Estimates, from a fitted model

Table. ML-estimated hardness [HV].
Ti0.24Hf0.76C is 2914
Au(FeB)2 is 887
Li3Cr2S4 is 336
Pd5H8 is 338
LaNiB0.03Ge0.97 is 482
GaNbS4 is 314
Mn2.66Rh5Si0.2B1.8 is 663
ZnPbO3 is 528